Throughout this document, values are a machine-learned model's estimates of what the named functional would produce, not calculations or measurements. Some random noise has been added.

With ML-predicted r2SCAN+rVV10, the film-substrate work of separation (including relaxation, with the impurity remaining on the surface where it is more stable) for Al(111) on B-terminated aluminium diboride-type HfB2(0001) with C at a coverage of 1/3 ML between them (remark: this method has passed no lab check, and failed one on pairs that react) is 2.9 J/m².
If you need the E_b (positive = bound) for neutral pair from neutral constituents for a complex of an interstitial fluorine atom and molybdenum substituting for gallium in gallium antimonide-I, ML-predicted HSE06 gives about 1.3 eV.
Our ML-predicted HSE06 estimate of the binding energy (positive if they attract) (between neutral defects) for Mg on Ga's site next to interstitial Pt in zinc-blende GaAs (F-43m) is 1.5 eV.
We report the ML-predicted r2SCAN segregation energy for Sb at a site normally held by Ge where Y5Si3 meets Ge(001) (remark: an idealized interface) as -1.05 eV.
Q: What is the ML-predicted r2SCAN relaxed separation energy per unit area for the Al3Sc(111)/molybdenum disilicide-type WSi2(001) stack with F at a dose of 4.9e14 cm^-2 between the layers (remark: not checked against measurements)? A: 0.64 J/m².
